Machine-learning estimates for materials that may not exist.

According to an ML model of the study of a defect (r2SCAN+rVV10, against HSE06's band edges), Mg on Sc's site in Sc2GeTe4 (space group C2/m) (remark: further charges may be stable) has a defect formation energy (DFE) with EF at the center of the band gap, under defect-favoring growth conditions of -0.03 eV.
At the ML-r2SCAN+rVV10 level, Zn4TeSe3 (space group R3m, #160) shows an isotopically pure average lattice thermal conductivity at room temperature (r2SCAN, BTE) of 12.7 W m-1 K-1.
According to ML-r2SCAN, the (100) surface of GaV2O4 (space group Fd-3m) has a γ_surf of 1.57 J m-2.
At the ML-r2SCAN+rVV10 level, a neutral Sb vacancy in In4Sb3As (space group P-43m) (Sb-rich) shows a defect formation energy of 2.53 eV.